Estimates from a network trained on simulations for known or invented materials:

When monoclinic PtAgCu8Ga2 (Cm) is calculated with ML-r2SCAN meta-GGA, the Im(ε) at 633 nm is 13.3.
We ran ML-r2SCAN meta-GGA on tetragonal Au3Co4 (I4/mmm) and found that its Im(ε) at 633 nm is 18.2.
We ran ML-r2SCAN meta-GGA on orthorhombic CaAs2TaO8 (Cmmm) and found that its Im(ε) at 633 nm is 0.6.
When LaGaRhAl (F-43m) is calculated with ML-r2SCAN meta-GGA, the Im(ε) at 633 nm is 17.6.